Machine-learning estimates, not calculations

crystal	functional	remark	separation work [J/m²]
I4/mmm SrGa4(101) on F-43m InP(110)	ML-predicted r2SCAN+rVV10	this method failed a lab check: work of separation	1.16
fcc platinum(111) grown on 1T-PdTe2(0001)	ML-predicted r2SCAN+rVV10	-	2.1
tetragonal tantalum arsenide (001) grown on cubic YMg(100)	ML-predicted r2SCAN+rVV10	-	3.32
Fm-3m ScAs(100) on Fd-3m ScNi2(100)	ML-predicted r2SCAN+rVV10	-	2.21